tetragonal AlCrCoSi2(201) slab [P4/nmm] by ML-r²SCAN → surface energy 1.83 J/m²
ML MoTe2/VTe2 interface by ML-r²SCAN+rVV10 with HSE06 band edges (remark: this method failed a lab check) → electron barrier height 1.02 eV
Sb30Te70 glass by ML-r²SCAN+rVV10 (remark: a learned potential made the glass) → dens. 5.89 g cm⁻³
BaZn(LuO3)F [P-6], O vacancy, in the growth that favours it most by ML-r²SCAN with HSE06 band edges (remark: further charges may be stable) → formation energy (EF = Eg/2) 1.18 eV